Estimates, from a fitted model

ML-estimated band gap [electron volts]
Cs2In3AgSe6 | 1.8
K3Sb0.5As0.5 | 1.0
Rb2Zn3Ge0.9Sn0.1As4 | 0.9
Cu2Ge0.2Sn0.8HgS4 | 1.0
Yb0.4Dy1.6SrAl2O7 | 4.6
TlCrZnS3 | 1.3
Tl2NaCu3S5 [C2/m] | 0.9
Na2Ge0.5Si0.5ZnS4 | 3.3